# Surrogate-model predictions (not calculations)

Calculations on Zn12Si (No. 204) with ML-r2SCAN yield a daylight transmission at 10 nm thickness of 8.9 %.

With ML-r2SCAN, we obtain for chromium heminitride (No. 58) a daylight transmission at 10 nm thickness of 23.4 %.